Neither calculated nor measured, every value below is a machine-learned model's estimate of what the named method would find. Some random noise has been added.

In the ML-predicted HSE06 description of Al at an interstitial site directly beside Zr at a site normally held by Si in silicon, the neutral-pair binding energy (positive when the pair is more stable than its separate neutral parts) is 1.4 eV.
Method: ML-predicted r2SCAN; property: interface segregation energy (lowest-energy interface site minus semiconductor bulk site); structure: the Lu/Si(111) heterointerface hosting Ge on the Si sublattice (remark: an idealized interface); value: -0.2 eV.
Estimated binding energy (neutral pair relative to its separate neutral parts, positive if bound) for the nearest-neighbour configuration of Cr at an interstitial site and interstitial W in In0.5Ga0.5As, with In and Ga in alternate (001) planes (the real alloy is mostly random) (ML-predicted HSE06): about 2.4 eV.
For reference, the ML-predicted r2SCAN+rVV10 separation energy per unit area (after relaxation, impurity kept on the side that minimizes the energy) for the Pt3Sn(111)/O-ended delafossite-type PdCoO2(0001) interface with F impurities at 4.5e14 cm⁻² (remark: this method has passed no lab check, and failed one on pairs that react) is 1.2 J/m².
Q: What is the ML-predicted r2SCAN interface segregation energy (referenced to the dopant inside the semiconductor, negative if the best interface site attracts it) for an interface between ZrGe and Ge(001) containing one F atom in an interstitial position (remark: an idealized interface)? A: about -1.92 eV.
